Formula  Case  Functional  Remark  Formation energy with the Fermi level at midgap [eV]
alphaII-oxovanadium(V) phosphate  Liᵢ defect, in the growth that favours it most  ML-r2SCAN+rVV10 with HSE06 band edges  further charges may be stable  -0.18